Output of a DFT surrogate for materials that may not exist (not simulated directly):

With ML-r2SCAN meta-GGA, we obtain for WV3C (Cmcm, orthorhombic) a plasma energy ħω_p of 3.86 eV.
With ML-r²SCAN+rVV10, we obtain for ordered Ba0.5Ca1.5Ag (C2/m, monoclinic) a plasma energy ħω_p of 2.51 eV.
Calculations on ordered ScTe0.2S0.8 (Immm, orthorhombic) with ML-r2SCAN meta-GGA yield a plasma energy ħω_p of 4.78 eV.
Calculations on Ca2Pt3AgZn4 (P-4m2) with ML-r2SCAN meta-GGA yield a plasma energy ħω_p of 4.63 eV.
Calculations on Nb4CdRu3 (P4/mmm) with ML-r2SCAN meta-GGA yield a plasma energy ħω_p of 3.96 eV.
With ML-r2SCAN meta-GGA, we obtain for Pt12Sn5CoTaCa4 (Amm2, orthorhombic) a ħω_p (r²SCAN) of 2.61 eV.
With ML-r2SCAN meta-GGA, we obtain for InTaZr7N7 (Fddd, orthorhombic) a plasma energy ħω_p of 3.44 eV.
Calculations on Rh5MoSc2B2 (P4/mbm, tetragonal) with ML-r2SCAN meta-GGA yield a plasma energy ħω_p of 3.38 eV.
Calculations on CaZr2Si2Ni6Ir2 (F-43m, cubic) with ML-r2SCAN meta-GGA yield a plasma energy ħω_p of 2.32 eV.
Calculations on Pt6Y5 (Cmmm, orthorhombic) with ML-r2SCAN meta-GGA yield a plasma energy ħω_p of 3.64 eV.
Calculations on Pd8Ag3Ga3In3 (P21/c, monoclinic) with ML-r2SCAN meta-GGA yield a plasma energy ħω_p of 4.96 eV.
With ML-r2SCAN meta-GGA, we obtain for Rh8Mn4Ca (I4/mmm, tetragonal) a plasma energy ħω_p of 2.89 eV.
With ML-r2SCAN meta-GGA, we obtain for MnNi12Si3 (P4/mmm) a plasma energy ħω_p of 2.65 eV.
With ML-r2SCAN meta-GGA, we obtain for Al6BaAs4 (I4/mmm, tetragonal) a plasma energy ħω_p of 3.34 eV.
Calculations on GaRh14W (P4/mmm, tetragonal) with ML-r2SCAN meta-GGA yield a plasma energy ħω_p of 4.75 eV.
With ML-r2SCAN meta-GGA, we obtain for Ga3MoHf2 (R-3m, rhombohedral) a ħω_p (r²SCAN) of 3.84 eV.